These calculated values have been blurred a little, so none is exact

compound; case; functional; remark; ε(+2/+1) measured down from the conduction band edge [eV]
monoclinic HfO2; single Sc atom replacing Hf immediately neighbouring one Ti atom in place of a host Hf atom; approximate HSE06; the host may rearrange around Sc_Hf–Ti_Hf(+1); 5.5